Estimates for ideal, clean interfaces

formula; functional; work of separation [J/m²]
perovskite CaSnO₃ (010) with a cubic TiCoSb (110) overlayer; ML-estimated r²SCAN+rVV10; 2.2
orthorhombic Y₃Ge₄ (001) with a monoclinic Ni₃Sn₄ (100) overlayer; ML-estimated r²SCAN+rVV10; 2.64